- SnPdPt2 [R-3m]: ML-DFT (r2SCAN) small-sphere absorption in water over the 400–700 nm range 18 μm²/μm³
- MgAg3Ga2 [Cmmm]: ML-DFT (r2SCAN) small-sphere absorption in water over the 400–700 nm range 12 μm²/μm³